Formula	Space group	Functional	Intraband plasma frequency [eV]
Sm2TaRh4W	Cm	ML-r2SCAN meta-GGA	3.06
titanium cobalt arsenide (TiCo6As4)	No. 187	ML-r2SCAN meta-GGA	1.62